ML estimates for real and hypothetical materials (not simulated directly):

Q: What does ML-DFT (r2SCAN) give for sodium metaaluminate (P4<sub>1</sub>2<sub>1</sub>2)?
A: The estimated band gap is 4.5 eV.